Properties predicted by machine learning for materials that may not exist:

Calculations on monoclinic Fr2O7Sc4 (P21/c, no. 14) with ML-r2SCAN meta-GGA yield a static relative permittivity of 16.2.
With ML-r2SCAN meta-GGA, we obtain for the (001) face of tetragonal Au8ScZn4 (I4/mmm, no. 139) an E_surf of 0.97 J m⁻².
With ML-r2SCAN+rVV10, we obtain for triclinic C9H14P2O2Mg2 (P-1, no. 2) an electron effective mass of 3.6 m_0.
With ML-DFT-LDA, we obtain for cubic CuPdRhTi (F-43m, no. 216) a predicted band-gap energy of 0.00 eV.